(1 0 1) BaSrMg2Se2OF2 surface (space group P-1), from the bulk band edges
functional: ML-HSE06
ionization potential: 5.21 eV

(1 1 1) Ba3Sr2Ca4O9 surface (space group Pmm2), from the bulk band edges
functional: ML-r2SCAN
ionization potential: 3.40 eV

(1 0 0) ZrTi4SnO12 surface (space group C2/c), from the bulk band edges
functional: ML-HSE06
ionization potential: 8.73 eV

(1 0 0) Li2UTe2O10 surface (space group C2/m), from the bulk band edges
functional: ML-r2SCAN
ionization potential: 7.24 eV

(1 0 1) LiAlS2 surface (space group I-42d), from the bulk band edges
functional: ML-HSE06
ionization potential: 7.17 eV

(1 0 0) Er4Mg3Cd11S20 surface (space group I-42m), from the bulk band edges
functional: ML-HSE06
remark: 4f levels left out
ionization potential: 6.51 eV

(2 1 1) Ba5Sr3Ni2O10 surface (space group P4/m), from the bulk band edges
functional: ML-r2SCAN
ionization potential: 3.14 eV

(10-10) Ca2Mg3Sb8Cl18F10 surface (space group P6_3), from the bulk band edges
functional: ML-r2SCAN
ionization potential: 6.59 eV

TlAlSiO4 (space group P21/c), (001) surface, from the bulk band edges
functional: ML-HSE06
ionization potential: 7.14 eV

(10-10) Yb6MoO12 surface (space group P-31c), from the bulk band edges
functional: ML-HSE06
ionization potential: 6.71 eV

Al2SiO5 (space group R32), (21-31) surface, from the bulk band edges
functional: ML-r2SCAN
ionization potential: 8.22 eV

(1 1 2) Ga2O3 surface (space group I4_1/amd), from the bulk band edges
functional: ML-HSE06
ionization potential: 8.51 eV